Neural-network predictions for real and hypothetical materials (not calculations):

ML-HSE06 gives BaLaHf<sub>2</sub>O<sub>5</sub>As (space group Pmc2<sub>1</sub>, No. 26) a predicted least direct gap of 2.1 eV. ML-HSE06 predicts that lanthanum vanadium trioxide (space group P2<sub>1</sub>/c, No. 14) has a predicted least direct gap of 2.6 eV. ML-r2SCAN gives TaVCo<sub>2</sub>In<sub>2</sub> (space group Pm, No. 6) a predicted least direct gap of 0.6 eV. ML-GW (G0W0 from r2SCAN) predicts that BeZnGe2As4 (space group I-4) has a predicted least direct gap of 1.5 eV.